Machine-learning estimates, not calculations

Ge, tungsten at a substitutional site complexed with an oxygen interstitial (W_Ge–O_i); ML-estimated HSE06 hybrid DFT; complex binding energy (neutral pair from neutral constituents, energy cost of separating the pair): 0.36 eV
GaN, indium on the gallium site complexed with a vacancy on the nitrogen sublattice (In_Ga–V_N); ML-predicted HSE06 hybrid DFT; complex binding energy (Fermi level in the middle of the gap, energy cost of separating the pair): 0.57 eV
tetragonal SrTiO3, zinc on the strontium site complexed with a nitrogen interstitial (Zn_Sr–N_i); surrogate HSE06 hybrid DFT; complex binding energy (Zn_Sr^{1+} + N_i^{3+} + h⁺ -> (Zn_Sr-N_i)^{5+}, energy cost of separating the pair): 1.43 eV
theta-Al2O3, beryllium interstitial complexed with a hydrogen interstitial (Be_i–H_i); ML-HSE06 hybrid DFT; complex binding energy (Be_i^{2+} + H_i^{1+} -> (Be_i-H_i)^{3+}, energy cost of separating the pair): -0.93 eV